Surrogate-model predictions for materials that may not exist (not simulated directly)

[ML-r2SCAN+rVV10 with HSE06 band edges] R-3m RbHoS2(11-20) on P-4m2 AlGaAs2(112) [zincblende (110)] (remark: 4f levels left out): valence band lineup (RbHoS2 measured from AlGaAs2) = -1.4 eV